Estimates for ideal, clean interfaces

P4/mmm PdHg(110) on Ama2 Sr2SnS4(100); estimated r²SCAN+rVV10 (remark: this method failed a lab check: work of separation); work of separation 0.56 J/m²
P63/mmc Cr2AlC(0001) on P3121 GaPO4(0001); estimated r²SCAN+rVV10 (remark: this method failed a lab check: work of separation); work of separation 2.42 J/m²
film of tetragonal FePt(001) on marcasite-type CuSe2(101); estimated r²SCAN+rVV10; work of separation 3.3 J/m²
I41/a CaZnF4(001) on Fd-3m Si(110); estimated r²SCAN+rVV10; work of separation 1.18 J/m²
Zr(0001) bonded to HfSi(210) (FeB type); estimated r²SCAN+rVV10 (remark: this method has passed no lab check, and failed one on pairs that react); work of separation 3.78 J/m²
film of cubic ScPt(110) on B20 PdGa(110); estimated r²SCAN+rVV10; work of separation 2.71 J/m²
film of cubic Ir(100) on hcp Lu(0001); estimated r²SCAN+rVV10; work of separation 5.74 J/m²
film of cubic ZrN(100) on orthorhombic KO(010); estimated r²SCAN+rVV10 (remark: this method failed a lab check: work of separation); work of separation 0.89 J/m²
film of trigonal Hf2N2S(01-11) on spinel ZnAl2S4(100); estimated r²SCAN+rVV10; work of separation 0.79 J/m²
film of cubic ScPt(110) on cubic LaSn3(110); estimated r²SCAN+rVV10; work of separation 2.05 J/m²
K(110) on Ta2O5(110) (B-type pentoxide structure); estimated r²SCAN+rVV10 (remark: this method failed a lab check: a work of adhesion's change between two substrates); work of separation 1.23 J/m²
Sn(100) bonded to Si-terminated RuSi(111) (caesium chloride type); estimated r²SCAN+rVV10 (remark: this method has passed no lab check, and failed one on pairs that react); work of separation 1.57 J/m²
film of rhombohedral ScCl3(0001) on hexagonal WSe2(0001); estimated r²SCAN+rVV10; work of separation 0.22 J/m²
Pm-3m ScPd3(110) on Pm-3m MgAg(100); estimated r²SCAN+rVV10; work of separation 3.1 J/m²
film of zircon-type CaCrO4(100) on rhombohedral KHoS2(10-14); estimated r²SCAN+rVV10; work of separation 0.53 J/m²
Fm-3m LiBr(100) on F-43m InAs(100); estimated r²SCAN+rVV10; work of separation 0.27 J/m²
Fd-3m LiZn(100) on Fm-3m Co2MnSn(100); estimated r²SCAN+rVV10; work of separation 3.63 J/m²
Cu3Au(111) bonded to OsO2(101) (rutile type); estimated r²SCAN+rVV10 (remark: this method has passed no lab check, and failed one on pairs that react); work of separation 1.93 J/m²
Fm-3m Pt(110) on Pnma YF3(010); estimated r²SCAN+rVV10 (remark: this method failed a lab check: work of separation); work of separation 0.46 J/m²
film of hexagonal NbSi2(10-10) on trigonal La2O3(0001); estimated r²SCAN+rVV10 (remark: this method failed a lab check: work of separation); work of separation 1.53 J/m²
film of NiAs-type RhTe(10-10) on rhombohedral Bi(0001); estimated r²SCAN+rVV10; work of separation 0.45 J/m²
Cu(001) bonded to PtSi(011) (MnP type); estimated r²SCAN+rVV10 (remark: this method has passed no lab check, and failed one on pairs that react); work of separation 2.88 J/m²
Sc(0001) on MoO2(−101) (tugarinovite structure); estimated r²SCAN+rVV10 (remark: this method has passed no lab check, and failed one on pairs that react); work of separation 3.96 J/m²
film of cubic CuCl(100) on PbFCl-type NdSF(001); estimated r²SCAN+rVV10; work of separation 0.89 J/m²
film of orthorhombic Nb2B3(010) on tetragonal Mo5Si3(101); estimated r²SCAN+rVV10; work of separation 4.32 J/m²
film of cubic HfC(100) on monoclinic NbAs2(20-1); estimated r²SCAN+rVV10; work of separation 1.81 J/m²
Zr(0001) bonded to TaN(10−11) (ε-TaN structure); estimated r²SCAN+rVV10 (remark: this method has passed no lab check, and failed one on pairs that react); work of separation 4.38 J/m²
film of α-Ga(001) on chalcopyrite CaGeN2(110); estimated r²SCAN+rVV10 (remark: this method failed a lab check: work of separation); work of separation 1.29 J/m²
film of α-V2C(010) on α-AlAsO4(0001); estimated r²SCAN+rVV10 (remark: this method failed a lab check: work of separation); work of separation 3.29 J/m²
film of orthorhombic SiSe2(010) on cation-ordered rock-salt Li3NbO4(100); estimated r²SCAN+rVV10; work of separation 0.27 J/m²
film of tetragonal TiAlN2(110) [rock salt (100)] on cubic YSe(100); estimated r²SCAN+rVV10; work of separation 0.84 J/m²
film of TiO2(112) [I4_1/amd] on rock-salt NiO(100); estimated r²SCAN+rVV10; work of separation 0.88 J/m²